Machine-learning estimates for real and hypothetical materials.

ML-DFT-r2SCAN run on Mg4PO5(BO3) (P21/c) finished: hole mass = 12.5 m_e
ML-DFT-r2SCAN run on CsZnPdF6 (Imma) finished: hole mass = 1.98 m_e
ML-r²SCAN+rVV10 run on SrYGaS4 (P21/m) finished: hole mass = 0.73 m_e
ML-DFT-r2SCAN run on Fr2Ru(PO4)2 (P-3m1) finished: hole mass = 9.4 m_e
ML-r²SCAN+rVV10 run on Ca2SnBr6 (P42/nmc) finished: hole mass = 1.07 m_e
ML-r²SCAN+rVV10 run on C11H7Br3As2O (Pccm) finished: hole mass = 3.4 m_e
ML-DFT-r2SCAN run on Sr3Ca2O5 (P-3m1) finished: hole mass = 1.80 m_e
ML-DFT-r2SCAN run on Li7Ac2ScSe2O15 (Cm) finished: hole mass = 3.5 m_e
ML-r²SCAN+rVV10 run on ordered Ba4BiTe0.5S0.5C (Cc) finished: hole mass = 1.52 m_e
ML-DFT-r2SCAN run on NaSc(OH)4 (P212121) finished: hole mass = 8.2 m_e
ML-r²SCAN+rVV10, averaged at 300 K run on In4SiO8 (P21) finished: mean hole mass = 6.7 mₑ
ML-r²SCAN+rVV10 run on KAlTe2 (Ima2) finished: hole mass = 0.81 m_e
ML-r²SCAN+rVV10 run on Sn9H5ClP2O2 (P-1) finished: hole mass = 0.73 m_e
ML-r²SCAN+rVV10, without spin-orbit coupling, averaged at 300 K, over all directions run on Ca7Ta6Bi6Au2O36 (Cm) finished: mean hole mass = 4.4 mₑ
ML-DFT-r2SCAN run on K3Nb3O6(BO3)2 (P31m) finished: hole mass = 5.6 m_e
ML-r²SCAN+rVV10 run on C12H13N2O8V (P-1) finished: hole mass = 9.7 m_e